Estimates, from a fitted model

# ML-estimated volume per atom [Å³/atom]; ML-estimated incompressibility [GPa]; ML-estimated coefficient of thermal conductivity [W/(m K)]
C10H4B2N4S4, 13.64 10.7 4.0
Re3O7Cl7 [P31c, No. 159], 22.0 12.2 1.6
AsCF2NO2, 14.61 10.5 1.7
NbGa2, 16.36 130 16
La3InCdS7, 24.2 59 0.9
TlH2C3O, 12.93 16.8 2.0
PrGaCu, 20.7 72 9
K2RbNa2NdS4, 28.0 28.6 1.1
MgH8Si2Mo2N2O4, 10.75 39.5 2.3
Ca2NI, 22.8 58 2.7
SrPCl7, 27.3 16.7 0.9
Cs3Sb1.78I0.22F9, 21.6 15.0 0.63
Pr4H2C3Cl6, 20.6 42.2 3.3
Ba3F8Pd, 18.38 55 1.8
SrEr2CuO5, 12.92 141 2.4
InO6SbBa2, 14.06 161 5.9